Machine-learning estimates, not calculations

estimated hybrid DFT (HSE06) run on BeO in P6₃mc, no. 186, diffusion of O-site N via O vacancies, wurtzite, charge state +3 finished: migration barrier = 2.34 eV
ML-DFT (r2SCAN) run on SiO₂ in P3₂21, no. 154, diffusion of interstitial Fe, α-quartz, charge state 0 finished: migration barrier = 0.26 eV
surrogate DFT (r2SCAN) run on HfO₂ in Pca2₁, no. 29, diffusion of interstitial In, polar orthorhombic, charge state +3 finished: migration barrier = 2.09 eV
surrogate hybrid DFT (HSE06) run on Si, diffusion of Si-site Se via Si vacancies, charge state -1 finished: migration barrier = 1.75 eV
ML-DFT (r2SCAN) run on InGaZnO₄ in P2/m, no. 10, diffusion of interstitial Co, ordered crystalline, charge state 0 finished: migration barrier = 0.29 eV
surrogate hybrid DFT (HSE06) run on BAs in F4̄3m, no. 216, diffusion of B-site La via B vacancies, zinc-blende, charge state -1 finished: migration barrier = 4.14 eV
ML-predicted hybrid DFT (HSE06) run on SiC in P63mc, Nb migration by the vacancy mechanism, 4H, on C's site, paired with a vacancy of C, charge 0 finished: migration barrier = 4.7 eV
surrogate DFT (r2SCAN) run on ZnS in F4̄3m, no. 216, diffusion of interstitial Pt, zinc-blende, charge state 0 finished: migration barrier = 0.73 eV
estimated DFT (r2SCAN) run on ordered Si₀.₅Ge₀.₅ in F4̄3m, no. 216, diffusion of interstitial Fe, ordered zinc-blende, charge state +2 finished: migration barrier = 0.65 eV
ML-estimated DFT (r2SCAN) run on BN in P6₃/mmc, no. 194, diffusion of interstitial Lu, hexagonal, charge state +3 finished: migration barrier = 0.72 eV
ML-DFT (r2SCAN) run on TiN, diffusion of N-site In via N vacancies finished: migration barrier = 3.69 eV